Machine-learning estimates, not calculations

{"formula": "hexagonal TaB2(10-12) on a fluorite-type PtIn2(110) substrate", "xc": "ML-estimated r2SCAN+rVV10", "work of separation per unit area [J/m2]": 2.64}